Machine-learning estimates, not calculations

With ML-estimated HSE06, we obtain for a K atom at an interstitial site beside Li replacing a Hf atom in baddeleyite-type HfO2 (remark: shallow levels aren't counted) a E(+1/0) − E_VBM of 0.72 eV.